Rough figures, taken from calculations and perturbed at random.

For Sc at the Hf position adjacent to Mg at the Hf position (ScHf–MgHf) in ferroelectric orthorhombic hafnia (remark: the host may rearrange around Mg_Hf–Sc_Hf(+1); the host may rearrange around Mg_Hf(+1); the host may rearrange around Sc_Hf(+1)), the binding energy (positive if they attract) (Fermi level at the host's own trapped hole's level) expected from approximate HSE06 is about 0.1 eV.
Turning to an oxygen–magnesium divacancy (VO–VMg) in magnesium oxide (MgO), the approximate PBE0 transition level above valence band (-1/-2) amounts to 4.8 eV.
With approximate HSE06, the migration barrier (in all three dimensions) for $\mathrm{Zr_{i}}$ diffusion in magnesium oxide (MgO) (net charge +4) (remark: 1 of the search's elastic bands or relaxations gave no result, which could hide a lower path; r2SCAN's barrier changed by -0.43 eV from the smaller supercell to the larger, so it may not be converged in the cell's size) is about 3.70 eV.
As for the GaAsSb (62.5% Sb)/In$_{0.6875}$Al$_{0.125}$Ga$_{0.1875}$As heterojunction on a (001) InP substrate, the hole barrier from the first layer into the second with approximate HSE06 + spin-orbit coupling comes out at 0.5 eV.
The predicted binding energy (positive if they attract) (between neutral defects) for Ge at the Al position adjacent to Ga at the Al position (GeAl–GaAl) in sapphire (aluminum oxide), using approximate HSE06, is about 0.40 eV.
For a B vacancy adjacent to Si at the B position (VB–SiB) in cubic boron arsenide, we find the approximate HSE06 binding energy (positive if they attract) (between neutral defects) to be about 1.59 eV.
Our approximate r2SCAN estimate of the lowest energy found relative to the nearest pair (charge +4, 4.48 Å apart) for an oxygen divacancy (VO–VO) in cubic scandia (Ia$\bar{3}$) is -0.03 eV.
The approximate HSE06 binding energy (positive if they attract) (between neutral defects) for a S vacancy adjacent to Ag at the Zn position (VS–AgZn) in cubic zinc sulphide is about 2.0 eV.
In the approximate HSE06 + spin-orbit coupling description of As for Si in the film (site 7, with 4 Ti, 2 Ge and 2 Si as neighbours) at a contact of amorphous Ti0.33(Si,Ge)0.67 on Si0.5Ge0.5, sample 4, the shift of the electron barrier is 0.0 eV.
The predicted conduction offset (film less substrate) for a triclinic Mg$_2$V$_2$O$_7$(001)/hexagonal MoS$_2$(0001) stack, using approximate r2SCAN+rVV10 with HSE06 band edges, is 0.29 eV.
Checked the approximate HSE06 + spin-orbit coupling hole barrier from the first layer into the second for the In$_{0.9375}$Ga$_{0.0625}$As$_{0.875}$Sb$_{0.125}$/Hg$_{0.3125}$Cd$_{0.5625}$Mg$_{0.125}$Se heterojunction on a (110) InP$_{0.5}$Sb$_{0.5}$ substrate (remark: a layer has next to no gap) and got about 0.88 eV.
Q: What is the approximate HSE06 transition level above valence band (-1/-2) for a B vacancy adjacent to a N-on-B antisite (VB–NB) in hexagonal boron nitride? A: 3.8 eV.
For the valence offset (film less substrate) for a trigonal CaMg$_2$Bi$_2$(0001)/orthorhombic BaTiO$_3$(100) stack, the approximate r2SCAN+rVV10 with HSE06 band edges value is about 3.6 eV.
Turning to B migration by the interstitial mechanism in LiTaO3 (R3c, rhombohedral, charge +3), the approximate r2SCAN upper bound on the migration barrier (in all three dimensions) amounts to 1.3 eV.
Next is Ga for Ge in the film (site 3, with 4 Ti, 2 Ge and 1 Si as neighbours) at a contact of amorphous Ti0.50(Si,Ge)0.50 on Si0.5Ge0.5, sample 4, where approximate r2SCAN (Ansatz, unrelaxed, k points: 4) puts the shift of the electron barrier at about 0.1 eV.
